PaY4PTe2 (#65) | ML-r²SCAN+rVV10 | reflectance (550 nm): 35 %